Output of a DFT surrogate for possibly hypothetical materials (not calculations)

Within an ML model of a learned potential, Si₀.₈₄Sc₀.₁₆OxNy glass (N/(N+O) = 0.17) is found to have a density (d) of 2.6 g cm⁻³.

Ge₇Se₇₇Si₁₆ glass was studied in an ML model of a learned potential, where its density (d) equals 3.5 g cm⁻³.

Within an ML model of a learned potential, Ga₁₁Ge₁₅Sb₁₁Te₆₃ glass is found to have a density (d) of 5.5 g cm⁻³.

Ga₈Ge₄₄Si₁₅Te₃₃ glass was studied in an ML model of a learned potential, where its density (d) equals 4.8 g cm⁻³.

Si₀.₇₂Y₀.₁₉Mg₀.₀₉OxNy glass (N/(N+O) = 0.12) was studied in an ML model of a learned potential, where its density (d) equals 3.0 g cm⁻³.

Within an ML model of a learned potential, amorphous Ta80Al20 oxynitride with 13% N is found to have a density (d) of 6.1 g cm⁻³.

Ga₁₃Sb₁₁Se₆₈Si₈ glass was studied in an ML model of a learned potential, where its density (d) equals 4.4 g cm⁻³.

Within an ML model of a learned potential, Ge₅₉Sb₃Se₃₈ glass is found to have a density (d) of 4.8 g cm⁻³.

amorphous As38Si14Te38Se10 was studied in an ML model of a learned potential, where its density (d) equals 4.6 g cm⁻³.

Within an ML model of a learned potential, amorphous Al27Ge21Si30Te22 is found to have a density (d) of 4.3 g cm⁻³.

Ge₄S₈₈Si₈ glass was studied in an ML model of a learned potential, where its density (d) equals 1.9 g cm⁻³.

Se₈₂Si₁₂Te₆ glass was studied in an ML model of a learned potential, where its density (d) equals 3.9 g cm⁻³.